Predictions of a model fitted to DFT for known or invented materials

According to ML-r²SCAN+rVV10 with HSE06 band edges, W(110) deposited on ZnTiO3(10−14) has an n-SBH of 1.2 eV.
At the ML-r²SCAN+rVV10 with HSE06 band edges level, Au(001) on NaF(110) (rock salt structure) shows an n-SBH of 4.5 eV.